Machine-learned estimates follow: all values approximate what the named method would give, and none is a calculation or measurement. Some random noise has been added.

Checked the surrogate HSE06 association energy (energy released on pairing, with all species neutral) for the nearest-neighbour pair of P substituting for S and one Te atom in place of a host S atom in WS2 monolayer and got about 1.06 eV.
The interstitial binding energy (relative to the existing neutral cluster and a distant neutral interstitial, positive if bound) that surrogate HSE06 assigns to Mo at an interstitial site bound to a dopant-vacancy complex of composition Be2V in diamond-cubic germanium is about 2.6 eV.
Turning to the Rh2Sn/Ge(001) heterointerface hosting the S-on-Ge substitution (remark: an idealized interface), the surrogate r2SCAN segregation energy (dopant energy at the best interface site minus that inside the semiconductor) amounts to -1.71 eV.
With exchange and correlation described by surrogate HSE06, the E_b for neutral defects (energy released on pairing) for a pair made of a boron substitutional and an yttrium substitutional in Ge is 1.1 eV.
With surrogate HSE06, the binding energy (separated minus paired, all defects neutral) for an extra Na atom on the monolayer immediately neighbouring the Pd adatom in MoS2 monolayer is 1.70 eV.
Modelling Au(001) deposited over O at 11.1 atoms per nm² on IrSi(011) (remark: not checked against measurements) with surrogate r2SCAN, one finds that the relaxed work of separation (impurity left on the energetically preferred surface) is 0.3 J m⁻².
Result for the Y_Si–Cr_i pair in zircon (ZrSiO4), surrogate HSE06 level, binding energy (positive if they attract) (between neutral defects): 6.21 eV.
In the case of a pair of adjacent defects in MoS2 monolayer comprising an added Li atom on top of the layer and one Ta atom adsorbed on the sheet, the neutral binding energy (referenced to the two isolated neutral defects, positive if pairing is favoured) from surrogate HSE06 is -0.3 eV.
The surrogate r2SCAN number for the minimum segregation energy (interface minus semiconductor interior, at the most favourable site) of a single Li interstitial in the interfacial region of ZrSi2/Si(110) (remark: an idealized interface) is -0.9 eV.
Checked the surrogate HSE06 pairing energy (positive = bound) for neutral pair from neutral constituents for a pair made of a substitutional Ag impurity at the Sc site and a substitutional Cr impurity at the Sc site in C-type scandia and got 1.64 eV.
For the pair binding energy (energy released on pairing) for neutral defects of the (Fe_i–Ni_i) defect complex in α-quartz GeO2, surrogate HSE06 yields 1.48 eV.
For the binding energy (positive if they attract) (between neutral defects) of a vacancy of Ge next to Sb on Si's site in zinc-blende SiGe (F-43m, an ordered alloy), surrogate HSE06 yields 1.8 eV.
If you need the pair binding energy for neutral defects (> 0 is attractive) for the F-Na pair (F_i–Na_i) in α-stannous oxide, surrogate HSE06 gives about 0.75 eV.
With surrogate r2SCAN, the bulk-to-interface segregation energy for Se on a host lattice site at the interface of Ge(001) with an overlayer of HfO2 (remark: an idealized interface; a learned potential made the glass) is -1.1 eV.
